Predictions of a model fitted to DFT for materials that may not exist

Within ML-HSE06 hybrid DFT, tetragonal CaCdO8W2(1 2 0) (I-4, tetragonal) (from the bulk band edges) is found to have an ionization potential of 8.63 eV.
monoclinic AtGe2K7O16Ta2(1 1 0) (C2/c, monoclinic) (from the bulk band edges) was studied in ML-HSE06 hybrid DFT, where its ionization potential equals 5.71 eV.
Within ML-HSE06 hybrid DFT, triclinic FeMg2O6Te(0 1 0) (P1, triclinic) (from the bulk band edges) is found to have an ionization potential of 5.31 eV.
monoclinic AsInO5Pb(1 1 -2) (C2/c, monoclinic) (from the bulk band edges) was studied in ML-r2SCAN meta-GGA, where its ionization potential equals 7.19 eV.
Within ML-HSE06 hybrid DFT, monoclinic CaI4Sr(0 1 0) (P2/c, monoclinic) (from the bulk band edges) is found to have an ionization potential of 7.11 eV.
Within ML-r2SCAN+rVV10, tetragonal Cu2Mn3Te4(1 1 0) (I-42m, tetragonal) (from the bulk band edges) is found to have an ionization potential of 5.17 eV.
monoclinic OS2Y2(1 3 -1) (Cm, monoclinic) (from the bulk band edges) was studied in ML-HSE06 hybrid DFT, where its ionization potential equals 6.09 eV.
Within ML-HSE06 hybrid DFT, orthorhombic copper chromium diselenide(1 0 0) (Pnma, orthorhombic) (from the bulk band edges) is found to have an ionization potential of 5.68 eV.
trigonal Mg2N2Sr(01-12) (P-3m1, trigonal) (from the bulk band edges) was studied in ML-r2SCAN meta-GGA, where its ionization potential equals 3.03 eV.
The (110) surface of Ba2Ta6S15(TeS3)2 (C2/c) (from the bulk band edges) was studied in ML-HSE06 hybrid DFT, where its ionization potential equals 5.82 eV.
The (10-10) surface of La2O2(TiN2) (P-3m1) (from the bulk band edges) was studied in ML-r2SCAN meta-GGA, where its ionization potential equals 3.52 eV.
Within ML-HSE06 hybrid DFT, monoclinic Cl6Rb2W(1 1 0) (C2/m, monoclinic) (from the bulk band edges) is found to have an ionization potential of 5.92 eV.
tetragonal Li2O5SnTi(1 0 0) (P4/nmm, tetragonal) (from the bulk band edges) was studied in ML-HSE06 hybrid DFT, where its ionization potential equals 7.16 eV.
orthorhombic magnesium metasilicate(0 1 0) (Pmma, orthorhombic) (from the bulk band edges) was studied in ML-r2SCAN meta-GGA, where its ionization potential equals 7.09 eV.
The (110) surface of La3BiO3 (P42/mnm) (from the bulk band edges) was studied in ML-HSE06 hybrid DFT, where its ionization potential equals 2.59 eV.
monoclinic CaMnO12P3Ti(0 1 0) (Cc, monoclinic) (from the bulk band edges) was studied in ML-HSE06 hybrid DFT, where its ionization potential equals 8.44 eV.
The (100) surface of Gd7Cr8BiO16 (Cm) (from the bulk band edges) was studied in ML-HSE06 hybrid DFT, where its ionization potential equals 3.41 eV.
orthorhombic lanthanum aluminium oxide(1 2 1) (Imma, orthorhombic) (from the bulk band edges) was studied in ML-r2SCAN meta-GGA, where its ionization potential equals 6.73 eV.
Within ML-r2SCAN meta-GGA, the (312) surface of EuGd2O4Cl (P4/mmm) (from the bulk band edges) is found to have an ionization potential of 5.12 eV.
Within ML-r2SCAN meta-GGA, the (102) surface of BaCuTi4O10 (P4/ncc) (from the bulk band edges) is found to have an ionization potential of 6.01 eV.
Within ML-r2SCAN meta-GGA, orthorhombic lutetium monosilicate(1 1 0) (Pnnm, orthorhombic) (from the bulk band edges) is found to have an ionization potential of 7.50 eV.
Within ML-HSE06 hybrid DFT, rhombohedral CaGd4O24Ru4Sr7(0001) (R3m, rhombohedral) (from the bulk band edges) is found to have an ionization potential of 4.54 eV.
The (001) surface of Na2Ni5CoO12 (P2/m) (from the bulk band edges) was studied in ML-r2SCAN+U, where its ionization potential equals 3.94 eV.
Within ML-r2SCAN meta-GGA, orthorhombic BrFSn(2 1 0) (Pna2_1, orthorhombic) (from the bulk band edges) is found to have an ionization potential of 6.40 eV.